| Compound | Functional | Remark | Work of separation [J/m²] |
|---|---|---|---|
| NiAl(110)/Ba₂MgWO₆(100) stack | ML-r2SCAN+rVV10 | this method failed a lab check | 1.42 |
| LiI(100)/WSe₂(0001) stack | ML-r2SCAN+rVV10 | this method failed a lab check | 0.25 |
| Ge₂Sb₂Te₅(0001)/MgB₇(001) stack | ML-r2SCAN+rVV10 | this method failed a lab check | 1.28 |
| InN(0001)A/MnS(100) stack | ML-r2SCAN+rVV10 | this method failed a lab check | 1.65 |